Estimates, from a fitted model

# ML-estimated CTE [ppm/°C]; ML-estimated Debye temperature θ_D [kelvins]; ML-estimated tensile modulus [GPa]; ML-estimated thermal conductivity [W/(m K)]
NbRhSb, 10 253 137 5.9
MgFeSiO4, 8 626 170 3.35
La2Cu(SO3)4, 13 335 61 2.14
LiTeClO4, 26 284 45.6 2.05
Fe2Ge2O7, 6.4 502 149 8.4
Mg3Ga2Ge3O12, 7.1 591 199 4.32
Er2PdC, 10 251 113 12.2
Ga(BrO3)3, 35 262 43.8 1.94